{"compound": "interface of BiAlxSc1−xO3 (x = 0.5) with Sr0.5Pb0.5Zr0.5Ge0.5O3 grown on NaTaO3(001)", "method": "an ML model of a dielectric-dependent hybrid+SOC", "remark": "this method failed a lab check", "electron barrier from the first layer into the second [eV]": 1.01}
{"compound": "interface of β-Al1.25In0.25Ga0.5O3 with β-AlInxGa1−xO3 (x = 0.5) grown on β-Al0.75Ga1.25O3(−201)", "method": "an ML model of a dielectric-dependent hybrid+SOC", "remark": "this method failed a lab check", "electron barrier from the first layer into the second [eV]": -0.54}
{"compound": "interface of SrxPb1−xHfO3 (x = 0.5) with AgTaO3 grown on LaScO3(001)", "method": "an ML model of a dielectric-dependent hybrid+SOC", "remark": "this method failed a lab check", "electron barrier from the first layer into the second [eV]": -1.22}
{"compound": "interface of KNbO3 with BaxPb1−xSnO3 (x = 0.5) grown on Ba0.5Ca0.5HfO3(001)", "method": "an ML model of a dielectric-dependent hybrid+SOC", "remark": "this method failed a lab check", "electron barrier from the first layer into the second [eV]": 0.07}